Estimates for ideal, clean interfaces

Task: estimate the ML-predicted r2SCAN+rVV10 result for P-6m2 MoP(0001) on R-3 Te4O9(0001) (remark: this method failed a lab check: work of separation).
Answer: interfacial work of separation 2.41 J m⁻²

Task: estimate the ML-predicted r2SCAN+rVV10 result for RuAl(111) on a SrCuAs(11-20) substrate (remark: this method failed a lab check: work of separation).
Answer: interfacial work of separation 2.88 J m⁻²

Task: estimate the ML-predicted r2SCAN+rVV10 result for Fm-3m PrH2(111) on Fm-3m Pt(111).
Answer: interfacial work of separation 3.58 J m⁻²

Task: estimate the ML-predicted r2SCAN+rVV10 result for Y2C(10-14) on a NaN3(01-12) substrate (remark: this method failed a lab check: work of separation).
Answer: interfacial work of separation 0.88 J m⁻²

Q: What does ML-predicted r2SCAN+rVV10 give for Pbcn W2C(101) on Pm-3m VTc(100)?
A: The interfacial work of separation is 6.33 J m⁻².

Task: estimate the ML-predicted r2SCAN+rVV10 result for V3Si(110) on a MoGe2(001) substrate.
Answer: interfacial work of separation 4.73 J m⁻²

Task: estimate the ML-predicted r2SCAN+rVV10 result for HoHg(100) on a ZrB12(100) substrate.
Answer: interfacial work of separation 3.86 J m⁻²

Task: estimate the ML-predicted r2SCAN+rVV10 result for P63/mmc Zr2InN(0001) on R3m CsGeI3(11-20) (remark: this method failed a lab check: work of separation).
Answer: interfacial work of separation 1.82 J m⁻²